{"compound": "SnTiO3", "space_group": "Amm2, orthorhombic", "method": "ML-r2SCAN shifted to the HSE06 gap", "Abbe number": 15.9}
{"compound": "Rb3CrCl6", "space_group": "P21/c, monoclinic", "method": "ML-r2SCAN+U+rVV10 shifted to the HSE06 gap", "Abbe number": 30.7}
{"compound": "BaReO4Cl", "space_group": "Pmn21", "method": "ML-r2SCAN shifted to the HSE06 gap + SOC", "Abbe number": 29.1}
{"compound": "Cd2AsI", "space_group": "I-42d, tetragonal", "method": "ML-r2SCAN shifted to the HSE06 gap", "Abbe number": 7.3}
{"compound": "CaMg4Zn2CrF17", "space_group": "C2/c, monoclinic", "method": "ML-r2SCAN+U shifted to the HSE06 gap", "Abbe number": 94}
{"compound": "Ra2ThTiO6", "space_group": "R-3, rhombohedral", "method": "ML-r2SCAN shifted to the HSE06 gap + SOC", "Abbe number": 27.5}
{"compound": "Ca2Fe4GeO12", "space_group": "P1", "method": "ML-r2SCAN shifted to the HSE06 gap", "Abbe number": 7.5}
{"compound": "Rb4As2Si8O23", "space_group": "P-1, triclinic", "method": "ML-r2SCAN shifted to the HSE06 gap", "Abbe number": 75}
{"compound": "P4H8N2O3", "space_group": "P21, monoclinic", "method": "ML-r2SCAN+rVV10 shifted to the HSE06 gap", "Abbe number": 56.5}
{"compound": "Sc3O3(TaO4)", "space_group": "R-3m, rhombohedral", "method": "ML-r2SCAN+U shifted to the HSE06 gap", "Abbe number": 34.6}
{"compound": "CsPbCrCl6", "space_group": "P312, trigonal", "method": "ML-r2SCAN+rVV10 shifted to the HSE06 gap", "Abbe number": 23.3}
{"compound": "Ag2Te3SeO9", "space_group": "P-1", "method": "ML-r2SCAN shifted to the HSE06 gap", "Abbe number": 19.5}